Approximate values from a learned model (not simulated directly):

When LaCoAs2 (lanthanum cobalt arsenide) (Cmmm, no. 65) is calculated with ML-r2SCAN+rVV10, the hyperbolic bandwidth is 0.000 eV.

When GeSr2I6 (C2/m, no. 12) is calculated with ML-r2SCAN+rVV10, the predicted SOC-corrected band gap is 2.96 eV.

We ran ML-r2SCAN+rVV10 on Al24H34CoS2O10 (P-1, no. 2) and found that its electron density-of-states effective mass is 6.8 m_e.

We ran ML-DFT-LDA on NbSiGeBiAu10 (I4/mmm, no. 139) and found that its total magnetic moment per atom is 0.000 Bohr magnetons per atom.

When MnSb4Se7 (C2/m, no. 12) is calculated with ML-r2SCAN+rVV10, the Young's modulus is 49.7 GPa.

We ran ML-r2SCAN with HSE06 band edges on a silicon-on-mercury antisite defect in Zn2Si6Hg4Sb3As3P6 (C2, no. 5) (in the growth that favours it most) (remark: further charges may be stable) and found that its defect formation energy of the +2 charge state for EF at the valence band edge is 0.19 eV.

When intermetallic Nb5Ga3Al (P6_3/mcm, no. 193) is calculated with ML-r2SCAN meta-GGA, the figure of merit ρλ along the optimal transport axis is 19.2 ×10⁻¹⁶ Ω m².

When RbTl2AlCl4 (rubidium thallium aluminum chloride) (P2/m, no. 10) is calculated with ML-r2SCAN+rVV10, the valence-band separation Ev1 − Ev2 is 1.537 eV.